Surrogate-model predictions

Formula, Theory, Remark, Work of separation per unit area [J m-2]
I4/mcm Cr5B3(112) on Immm Rb2PtS2(011), ML-r²SCAN+rVV10, this method failed a lab check: work of separation, 1.5
C2/c LiTa3O8(110) on P2/c InTaO4(010), ML-r²SCAN+rVV10, -, 0.82